Rough figures, taken from calculations and perturbed at random

Formula & Symmetry & System & Theory & Remark & Result \\
\hline
HfSiO4 & I41/amd & Ti_Hf substitution beside Si replacing a Hf atom & approximate HSE06 & - & complex binding energy, Si_Hf(+1) + Ti_Hf(0) → Si_Hf–Ti_Hf(+1) 0.28 eV \\
C & Fd-3m & N on the C sublattice and one Al atom in place of a host C atom side by side & approximate HSE06 & - & energy lowering upon pairing, Al_C(0) + N_C(+1) → Al_C–N_C(+1) 2.64 eV \\
Hf0.5Zr0.5O2 in hafnia's polar orthorhombic form, with Hf and Zr in alternate (001) planes & - & one W atom in place of a host Hf atom adjacent to an interstitial O atom & approximate HSE06 & W_Hf–O_i(-5) may not be converged; some electrons of W_Hf–O_i(-5) may be the host's own; some electrons of W_Hf(-3) may be the host's own & fixed-charge binding energy for W_Hf(-3) + O_i(-2) → W_Hf–O_i(-5) 0.09 eV \\
diamond cubic Si & Fd-3m & complex of Bi substituting for Si and one Bi atom in place of a host Si atom at nearest-neighbour separation & approximate HSE06 & - & charge-neutral pair binding energy 0.12 eV \\
SiGe, ordered as zinc blende (the real alloy is random) & - & As_Si-As_Si pair & approximate HSE06 & As_Si–As_Si(+2) can rearrange into a lower defect; As_Si–As_Si can rearrange into a lower defect & complex binding energy with E_F at the valence band's top -0.25 eV \\
molybdenite (MoS2) & P63/mmc & O on S's site next to Ta on Mo's site & approximate HSE06 & - & fixed-charge binding energy for O_S(0) + Ta_Mo(-1) → O_S–Ta_Mo(-1) 0.19 eV \\
m-HfO2 & - & extra O atom between lattice sites with one O atom in an interstitial position as its nearest neighbour & approximate HSE06 & - & energy lowering upon pairing, O_i(0) + O_i(+1) → O_i–O_i(+1) 0.38 eV \\
4H-SiC & - & B on the C sublattice paired with the As-on-Si substitution at nearest-neighbour distance & approximate HSE06 & - & complex binding energy, As_Si(+1) + B_C(0) → As_Si–B_C(+1) 0.88 eV \\
wurtzite ZnO & - & In at a site normally held by Zn paired with the F_O substitutional defect at nearest-neighbour distance & approximate HSE06 & - & binding energy (positive if they attract) (F_O(+1) + In_Zn(+1) + 2 e⁻ → F_O–In_Zn(0)) -0.48 eV \\
cuprite Cu2O & - & nearest-neighbour pair of a single Cl atom replacing O and H at an interstitial site & approximate HSE06 & - & stabilization energy of the pair in Cl_O(+1) + H_i(+1) → Cl_O–H_i(+2) 0.26 eV \\
wurtzite GaN & - & single C atom replacing Ga in the first coordination shell of F substituting for N & approximate HSE06 & - & neutral-state association energy 1.94 eV \\
alpha-Al2O3 & - & Ge_Al-La_Al pair & approximate HSE06 & - & binding energy (positive if they attract) (Ge_Al(-1) + La_Al(0) → Ge_Al–La_Al(-1)) -0.1 eV \\